Properties predicted by machine learning for real and hypothetical materials (not first-principles results).

At the ML-r2SCAN+U level, Sr3MgCo2C6O18 [No. 2] shows a DOS effective mass md* of the conduction band of 17.1 m_e.
At the ML-r²SCAN level, La3Pd2Ni3 intermetallic [No. 189] shows an interband ε2 at 3 eV of 14.2.
According to ML-r²SCAN, Y2CoTi2C5 (yttrium cobalt titanium carbide) [No. 12] has a magnetic energy difference ΔE = E_other − EFM (lowest-energy other order) of -6 meV per magnetic atom.
At the ML-r²SCAN level, Ce3Mg3Ge6Pd2Au2 [No. 51] shows a hyperbolic bandwidth of 0.000 eV.
According to ML-r2SCAN+rVV10, Ag(111) grown on ThNi2(0001) has a ΔΦ (film relative to the substrate) of -0.34 eV.
According to ML-r2SCAN+rVV10, KNa2Ag3Cl6 (potassium sodium silver chloride) [No. 12] has a F_vib(100 K) of 14.7 meV atom⁻¹.
According to ML-HSE06 + spin-orbit coupling, the junction between In0.8125Ga0.1875P0.625Sb0.375 and InAlSb (In content 93.75%) (substrate: GaSb(001)) has a predicted band gap of the first layer of 0.506 eV.
At the ML-HSE level, YIrSe3 (yttrium iridium selenide) [No. 146] shows a predicted minimum direct band gap of 1.64 eV.
According to ML-r²SCAN, ZrMg5 intermetallic [No. 216] has a F_vib(200 K) of 16.4 meV atom⁻¹.
At the ML-r2SCAN+rVV10 level, UInSnAs2 (uranium indium tin arsenide) [No. 6] shows an elastic anisotropy index Aᵁ of 0.77.
At the ML-r²SCAN level, Ca4Hf3SnO12 (calcium hafnium tin oxide) [No. 2] shows a zero-point energy of 60.8 meV atom⁻¹.
According to ML-r2SCAN+rVV10, Mn5N8 [F-43m] has a largest atomic magnetic moment of 2.71 μB.
At the ML-r2SCAN + spin-orbit coupling level, seleninyl fluoride [No. 4] shows a spin-splitting parameter α of the valence band of 0.0702 eV Å.
According to ML-r²SCAN, Zr2Rh3P4 (zirconium rhodium phosphide) [No. 64] has a wavelength of the reflectance dip of 522 nm.
According to ML-r²SCAN, Cr6Rh5Pd intermetallic [No. 71] has an rms band velocity at the Fermi level of 2.84 ×10⁵ m/s.
At the ML-r²SCAN level, Ti5S3 [P63/mcm] shows a F_vib(1000 K) of -277 meV atom⁻¹.